SrHf(BO$_3$)$_2$ (space group R$\bar{3}$, rhombohedral)
functional: ML-DFT-r2SCAN
band gap pressure coefficient: 12 meV/GPa

La$_2$Tl$_3$Cr$_6$Pd$_3$Pt$_2$O$_{24}$ (space group P2$_1$/c, monoclinic)
functional: ML-DFT-r2SCAN
gap to the next-higher conduction band in the same spin channel: 0.0 eV

LaSe2 (space group Pnnm)
functional: ML-DFT-HSE06
estimated smallest direct band-gap energy E$_g$,dir: 1.4 eV

KNaLa8Au2O16 (space group P-1)
functional: ML-DFT-r2SCAN
band gap pressure coefficient: 14 meV/GPa